BiNOF6 (space group P1)
functional: ML-r2SCAN+rVV10
Poisson's ratio ν: 0.27

K₂TeS₄ (space group No. 12)
functional: ML-r2SCAN+rVV10 shifted to the HSE06 gap
threshold energy for direct absorption of 1 per micrometer: 2.4 eV

RaAu₂SnSeS₃ (space group No. 1)
functional: ML-r2SCAN+rVV10 and r2SCAN
peak electromechanical coupling k² of the shear thickness mode: 2 %

glassy 57.1SiO₂·22.1Al₂O₃·20.7Ta₂O₅
functional: ML-r2SCAN+rVV10
remark: a learned potential made the glass
cation coordination number (mean): 4.4

Sc4Zn5In (space group C2/m)
functional: ML-r²SCAN
ħω_p (max): 3.7 eV

MgMnGeO4 (space group P4122)
functional: ML-r2SCAN and HSE06
maximum polar-mode LO frequency ω_LO: 744 cm^-1

potassium lead chloride (space group No. 14)
functional: ML-r2SCAN+SOC
valence-band spin-splitting coefficient α: 0.000 eV Å

Mg₂FeScMo₂O₈ (space group No. 51)
functional: ML-HSE06
site magnetic moment (max.): 3.8 μ_B

Sc₃Pt₅Si₂ (space group No. 127)
functional: ML-r²SCAN
ε″ (interband, 5 eV): 10

La2(SO4)3 (space group R-3c)
functional: ML-r²SCAN
density of states effective mass for electrons: 29 m₀

Zn₃Co₃Ag₄Sn₄ (space group No. 63)
functional: ML-r²SCAN
bare Drude plasma energy: 3.4 eV

Hf₁₂IrAl₃ (space group No. 123)
functional: ML-r²SCAN
V/N: 20 Å^3/atom

Ce7WCu8P12 (space group Pm)
functional: ML-r²SCAN
Young's modulus (Y): 143 GPa

AuRuMnAl (space group No. 216)
functional: ML-r²SCAN
CIELAB lightness L*: 76

Ge23H32O6 (space group P1)
functional: ML-r2SCAN+rVV10
hole density-of-states effective mass: 4 m₀

Ca₈Mg₂Ru₂O₁₃ (space group No. 11)
functional: ML-r²SCAN
mean-field transition temperature T_MF: 65 K

Sr4Ca2Te2Se3O (space group Pc)
functional: ML-r²SCAN
Debye-averaged speed of sound: 2.7 km/s

YZn₂B₄O₈(BO₃) (space group No. 33)
functional: ML-r2SCAN+SOC
magnitude of the conduction-band spin splitting: 0 meV

CaB2C16 (space group C2)
functional: ML-r²SCAN
DOS(E_F): 0.043 per eV per atom

fcc Cu(111)/orthorhombic CaZrO₃(001) stack
functional: ML-r2SCAN+rVV10 with HSE06 band edges
remark: this method failed a lab check
p-type Schottky barrier: 3.9 eV

InBi₂ (space group No. 164)
functional: ML-r²SCAN
ε″ (interband, 1.25 eV): 39

cubic NaCl(100)/hexagonal MoTe₂(0001)
functional: ML-r2SCAN+rVV10 with HSE06 band edges
CBO (NaCl relative to MoTe₂): 2.9 eV

Cu₂GaBSe₄ (space group No. 119)
functional: ML-r²SCAN
compressional wave velocity: 4.9 km/s

CoSc₂VC₄ (space group No. 2)
functional: ML-r²SCAN
energy advantage of parallel spin alignment over the best alternative arrangement: -5 meV per magnetic atom